Surrogate-model predictions

| compound | theory | remark | interfacial work of separation [J/m2] |
|---|---|---|---|
| P-62m TaN(10-11) on P4/mmm MnIr(112) | surrogate r2SCAN+rVV10 | - | 3.3 |
| Pm-3m YAg(100) on P-6m2 LiPd(10-10) | surrogate r2SCAN+rVV10 | - | 3.3 |
| LaInO$_{3}$(001) covered by In(101) | surrogate r2SCAN+rVV10 | this method failed a lab check: a work of adhesion's change between two substrates | 0.9 |
| 3C-Ag(100) grown on tetragonal Cu$_{2}$ZnSiTe$_{4}$(001) | surrogate r2SCAN+rVV10 | this method failed a lab check: work of separation | 1 |
| D0a Cu$_{3}$Al(021) grown on chalcopyrite MgGeP$_{2}$(110) | surrogate r2SCAN+rVV10 | this method failed a lab check: work of separation | 1.8 |
| P6/mmm HfB2(10-11) on Pm-3m YPt3(100) | surrogate r2SCAN+rVV10 | - | 4.7 |
| CsCl-type VTc(110) grown on orthorhombic ScAlN$_{2}$(010) [wurtzite (10-10)] | surrogate r2SCAN+rVV10 | this method failed a lab check: work of separation | 2.7 |
| antifluorite K$_{2}$S(111) grown on hexagonal BeO(10$\bar{1}$0) | surrogate r2SCAN+rVV10 | - | 0.5 |